a-Al<sub>0.6</sub>Y<sub>0.4</sub>O<sub>1.5</sub>/GaN by ML-r2SCAN with hybrid band edges (remark: a learned potential made the glass; this method failed a lab check) → electron barrier 2.01 eV
a-Ga<sub>0.9</sub>Tm<sub>0.1</sub>O<sub>1.09</sub>N<sub>0.27</sub>/4H-SiC by ML-r2SCAN with hybrid band edges (remark: a learned potential made the glass; this method failed a lab check; 4f levels left out) → electron barrier -1.03 eV
a-In<sub>0.9</sub>Al<sub>0.1</sub>O<sub>1.5</sub>/SiGe by ML-r2SCAN with hybrid band edges (remark: a learned potential made the glass; this method failed a lab check) → electron barrier -1.13 eV
a-Tb<sub>0.9</sub>Be<sub>0.1</sub>O<sub>1.45</sub>/GaN by ML-r2SCAN with hybrid band edges (remark: a learned potential made the glass; this method failed a lab check; 4f levels left out) → electron barrier 1.36 eV
a-Y<sub>0.8</sub>Hf<sub>0.2</sub>O<sub>1.6</sub>/4H-SiC by ML-r2SCAN with hybrid band edges (remark: a learned potential made the glass; this method failed a lab check) → electron barrier 0.10 eV
a-Al<sub>2</sub>O<sub>3</sub>/GaP by ML-r2SCAN with hybrid band edges (remark: a learned potential made the glass; this method failed a lab check) → electron barrier 1.77 eV
a-Al<sub>0.8</sub>Tm<sub>0.2</sub>O<sub>1.5</sub>/ML WSe<sub>2</sub> by ML-r2SCAN with hybrid band edges (remark: a learned potential made the glass; this method failed a lab check; 4f levels left out) → electron barrier 1.62 eV
a-Tb<sub>0.6</sub>In<sub>0.4</sub>O<sub>1.5</sub>/GaN by ML-r2SCAN with hybrid band edges (remark: a learned potential made the glass; this method failed a lab check; 4f levels left out) → electron barrier -0.26 eV
a-TiMgO<sub>3</sub>/GaN by ML-r2SCAN with hybrid band edges (remark: a learned potential made the glass; this method failed a lab check) → electron barrier 1.02 eV
a-B<sub>2</sub>Sr<sub>2</sub>O<sub>5</sub>/GaP by ML-r2SCAN with hybrid band edges (remark: a learned potential made the glass; this method failed a lab check) → electron barrier 1.67 eV
a-Hf<sub>0.8</sub>Ta<sub>0.2</sub>O<sub>2.1</sub>/Si<sub>3</sub>Ge by ML-r2SCAN with hybrid band edges (remark: a learned potential made the glass; this method failed a lab check) → electron barrier 1.53 eV
amorphous Zr0.6La0.4O1.8 on monolayer MoS2 by ML-r2SCAN with hybrid band edges (remark: a learned potential made the glass; this method failed a lab check) → electron barrier 3.05 eV